Within ML-r²SCAN, K₃NaZn₂Sn₂ in Pm is found to have an electron effective mass of 0.70 m_e.
Within ML-r2SCAN+rVV10, Rb₂Mn₃Br₈ in C2/m is found to have an electron effective mass of 0.85 m_e.
PrOF in R-3m was studied in ML-r²SCAN, where its electron effective mass equals 1.50 m_e.
Al₁₂H₁₄I₄N₄O₂Pt in P-1 was studied in ML-r2SCAN+rVV10, where its electron effective mass equals 1.56 m_e.
Ni3MnTa2O9 in P-3m1 was studied in ML-r2SCAN+U, where its electron effective mass equals 3.1 m_e.
Cs6PaAl2Si3Bi2Se18 in P-1 was studied in ML-r2SCAN+rVV10, where its electron effective mass equals 8.9 m_e.
Within ML-r²SCAN, Pd₄SnF₁₀ in I4/m is found to have an electron effective mass of 4.2 m_e.
Within ML-r²SCAN, Ag3(NO3)2(N3) in Cmc21 is found to have an electron effective mass of 2.39 m_e.